Machine-learning estimates.

Pt2MnGe [Pnma], (101) surface by ML-DFT (r2SCAN) -> surface energy γ 1.25 J/m2
K₆Nb₅O₁₈Ta [Pmm2], (001) face by ML-DFT (r2SCAN) -> surface energy γ 0.71 J/m2
La6SiSe3S2 [C2/m], (110) surface by ML-r2SCAN+rVV10 -> surface energy γ 1.15 J/m2
Mg₂Se₈Si₃ [P2₁3], (100) face by ML-DFT (r2SCAN) -> surface energy γ 0.25 J/m2
Ni56Sb7TePd8 [I4/mmm], (301) surface by ML-DFT (r2SCAN) -> surface energy γ 1.60 J/m2
AuIn₃Te₄ [I-42m], (102) face by ML-r2SCAN+rVV10 -> surface energy γ 0.29 J/m2
AlO₂Ti [Pna2₁], (110) face by ML-DFT (r2SCAN) -> surface energy γ 1.16 J/m2
Mg3HfO5 [P21/c], (20-1) surface by ML-DFT (r2SCAN) -> surface energy γ 1.25 J/m2
Ba4Zn [Pm-3m], (211) surface by ML-DFT (r2SCAN) -> surface energy γ 0.35 J/m2
Nb3B9MoIr [P42/nnm], (113) surface by ML-DFT (r2SCAN) -> surface energy γ 2.05 J/m2
CrIr₄Ti₅ [P4/mmm], (112) face by ML-DFT (r2SCAN) -> surface energy γ 2.25 J/m2
Cs4PrDy2TmS8 [C2/m], (10-1) surface by ML-DFT (r2SCAN) -> surface energy γ 0.36 J/m2
AlCa₂MnS₅ [Cmc2₁], (010) face by ML-r2SCAN+rVV10 -> surface energy γ 0.59 J/m2
Al₂BaZn₂ [I4/mmm], (001) face by ML-DFT (r2SCAN) -> surface energy γ 0.93 J/m2
Mg₂Ni₂Sn [C2/c], (10-1) face by ML-DFT (r2SCAN) -> surface energy γ 1.12 J/m2
AlN₃Sr₃ [Cmce], (100) face by ML-DFT (r2SCAN) -> surface energy γ 0.70 J/m2
FNa₂P₂ [C2/m], (112) face by ML-DFT (r2SCAN) -> surface energy γ 0.34 J/m2
O₃RhSr [Pm-3m], (210) face by ML-DFT (r2SCAN) -> surface energy γ 1.33 J/m2
BrC₁₆Ca₃I [P4/mmm], (110) face by ML-r2SCAN+rVV10 -> surface energy γ 1.17 J/m2
BBaNO₂PdSn₂ [P4/nmm], (001) face by ML-r2SCAN+rVV10 -> surface energy γ 0.47 J/m2
HfSc₃Te₄ [P-3m1], (10-10) face by ML-DFT (r2SCAN) -> surface energy γ 0.59 J/m2
ClCuO₂Ra₂ [R-3m], (01-18) face by ML-r2SCAN+rVV10 -> surface energy γ 0.53 J/m2
CaMg3Nb5 [Cm], (001) surface by ML-DFT (r2SCAN) -> surface energy γ 0.66 J/m2
Ca₃Ga₉Pd₂ [Immm], (001) face by ML-DFT (r2SCAN) -> surface energy γ 1.00 J/m2
CaCs₄H₄Te [I4/m], (120) face by ML-r2SCAN+rVV10 -> surface energy γ 0.27 J/m2
EuO₈V₃ [P2₁/m], (10-1) face by ML-r2SCAN+U -> surface energy γ 0.61 J/m2
Ir₂Ru₇ [P-31m], (0001) face by ML-r2SCAN+rVV10 -> surface energy γ 2.96 J/m2
As₂Ba₂MnO₂Sr₂ [I4/mmm], (114) face by ML-DFT (r2SCAN) -> surface energy γ 0.73 J/m2
B₂Mo₂Nb₅W₂ [Cmmm], (151) face by ML-DFT (r2SCAN) -> surface energy γ 3.22 J/m2
Al₃Cu₈Fe₃Mn₆Ni₄ [P1], (-111) face by ML-DFT (r2SCAN) -> surface energy γ 1.83 J/m2
V2NbSi [P42/mmc], (210) surface by ML-DFT (r2SCAN) -> surface energy γ 2.43 J/m2
GdYO3 [Pnma], (112) surface by ML-DFT (r2SCAN) -> surface energy γ 1.21 J/m2